None of the values below was calculated or measured; each is a machine-learned estimate of what the named method would yield. Some random noise has been added.

Method: estimated HSE06; property: binding energy (drop in energy from two distant neutral defects to one neutral pair); structure: F at an interstitial site and the Cl_Te substitutional defect side by side in zinc-blende CdTe; value: about 1.5 eV.
For a single C atom replacing O and one H atom in an interstitial position side by side in TiO2 (I41/amd), the estimated HSE06 neutral-state binding energy is 2.5 eV.
As for the O monovacancy adjacent to W occupying one Cu site in cuprite Cu2O, the binding energy (energy released when two neutral defects form a neutral pair) with estimated HSE06 comes out at about 0.76 eV.
The value we adopt for the estimated HSE06 defect binding energy (pair and separate parts all uncharged, positive means bound) of the first-neighbour pair formed by the Al_i defect and a single Na atom replacing Al in LaAlO3 is 6.3 eV.
